Estimates, from a fitted model

# ML-estimated formation enthalpy per atom [eV/atom]; ML-estimated T_m [K]; ML-estimated volume per atom [Å^3]; ML-estimated shear modulus [GPa]; ML-estimated Debye temperature θ_D [K]
CaCu<sub>3</sub>O<sub>6</sub>Ru -1.38 1439 11.09 47.8 388
Gd<sub>2</sub>O<sub>4</sub>Ba (Pnma) -3.56 2303 16.26 56 346
WBa<sub>5</sub>O<sub>8</sub> -2.94 1931 17.75 34.3 272
Cs<sub>2</sub>Sb<sub>8</sub>O<sub>13</sub> (P2<sub>1</sub>/m) -1.57 992 19.50 16.2 210
NbCo<sub>3</sub> -0.15 1673 12.22 99 460
Dy<sub>2</sub>Si<sub>4</sub>O<sub>11</sub> -3.43 1688 12.79 53 487
Ba<sub>6</sub>GdN<sub>3</sub>F<sub>6</sub> -2.80 1435 21.1 25.9 244
In<sub>2</sub>SnSe<sub>4</sub> -0.55 1016 26.3 18.9 191
Pt0.24Rh0.76 -0.02 2076 14.04 133 418
Y6P3BrO4 -2.93 2063 19.29 47.1 367
Ti<sub>5</sub>Se<sub>4</sub> -1.16 1830 18.18 43.4 335
MnCu<sub>2</sub>F<sub>6</sub> -2.21 1030 12.25 25.7 340
Ti<sub>3</sub>Au<sub>4</sub> -0.42 1644 16.71 57 267
YS2 -2.00 1764 20.4 42.2 349
NaAs(HO<sub>2</sub>)<sub>2</sub> (I-42d) -1.50 713 11.75 16.2 343
La<sub>3</sub>Si<sub>11</sub>OsPd<sub>12</sub> -0.79 1684 16.28 58 326
Ga<sub>4</sub>CO<sub>4</sub> -1.72 1675 13.92 53 450
Ti2NbO6 -3.12 2066 10.90 92 657
V<sub>3</sub>As<sub>6</sub>Ru<sub>5</sub> -0.40 1540 14.79 76 339
Mn2Si -0.33 1528 11.91 96 554
Ba4NiO6 -2.43 1696 16.94 39.1 296
CSnO<sub>3</sub> -1.48 730 14.62 14.5 254
La<sub>0.9</sub>Sc<sub>1.1</sub>O<sub>3</sub> -3.92 2640 13.21 87 535
Nb3BrO7 -2.65 1610 15.13 43.0 368
europous bromide (EuBr<sub>2</sub>) -2.38 1044 31.8 12.5 162
V<sub>6</sub>Zn<sub>7</sub> -0.08 1359 14.15 57 389
Bi<sub>2</sub>O -0.56 810 23.1 20.6 154
LuIrO3 -2.31 2020 11.26 79 344
C<sub>2</sub>NCl 0.30 334 17.47 4.58 180
KBa -0.01 612 69.4 2.43 94.3
Ca<sub>2</sub>Y<sub>2</sub>O<sub>5</sub> -3.63 2344 14.35 64 501
Ag<sub>2</sub>AuF<sub>5</sub> -1.12 668 15.02 11.3 172